At the ML-r2SCAN+rVV10 level, amorphous C76Mo7Si17 at 2.710 g/cm³ (remark: a learned potential made the glass) shows an energy of formation of 0.48 eV atom⁻¹. According to ML-GW (G0W0 from HSE06), MgGaF7 (#4) has a predicted electronic band gap of 8.67 eV. At the ML-DFT (r2SCAN) level, Cs5Ti5Te8 (#12) (remark: without LO-TO splitting) shows a highest Γ-point phonon frequency of 281 cm^-1. According to ML-hybrid DFT (HSE06), a-Te0.62Ge0.17Se0.11As0.1 (remark: a learned potential made the glass) has a predicted electronic band gap ignoring tail states of 1.39 eV. According to ML-DFT (r2SCAN), ZrTi2Co2 (#36) has a plasma frequency ω_p of 2.38 eV. At the ML-DFT (r2SCAN) level, Th3Rh7Be2 (#140) shows a predicted electronic band gap of 0.00 eV. According to ML-r2SCAN+rVV10 with HSE06 band edges, Pd on Bi's site in Rb4Cu2BiSb (Amm2) (remark: further charges may be stable) has a (+1/0) donor level above the valence band of 0.29 eV. According to ML-r2SCAN+rVV10, Ho2CuSbSe5 (#62) has a ΔH_f of -1.30 eV atom⁻¹. According to ML-DFT (r2SCAN), the point defect Si(Al) in AlN (#186) (remark: further charges may be stable) has a (+1/0) donor level above the valence band of 5.28 eV. According to ML-r2SCAN with HSE06's shift, a-Te0.37Ge0.22P0.22Se0.19 (remark: a learned potential made the glass; this method failed a lab check) has a predicted Tauc gap of 0.72 eV. According to ML-HSE06 + SOC, the interface of Al0.4375Ga0.5625Sb with In0.5Al0.5As0.5Sb0.5 (substrate: GaSb(001)) (remark: this method failed a lab check) has a conduction band offset of In0.5Al0.5As0.5Sb0.5 with respect to Al0.4375Ga0.5625Sb of -0.41 eV. At the ML model of the study of adsorption in HSE06+D4 (starting from r2SCAN+rVV10's structures) level, the (210) surface of Nb4C3N (Pm-3m) shows a H adsorption energy (HSE06+D4) of -0.40 eV. According to ML-DFT (r2SCAN), Rh6Zn5B (#71) has a predicted electronic band gap of 0.00 eV. According to ML-hybrid DFT (HSE06), a-Si0.62Al0.31Ta0.07O1.88 (remark: a learned potential made the glass) has a predicted band gap including tail states of 5.43 eV. According to ML-DFT (r2SCAN), a (100)-oriented Ba3(CO3)Cs4 surface (#62) (from the bulk band edges) has an ionization energy of 1.78 eV. According to ML-r2SCAN+rVV10, amorphous silicon boron oxynitride (Si0.83B0.17O0.748N0.778) (remark: a learned potential made the glass) has a Young's modulus of 147 GPa.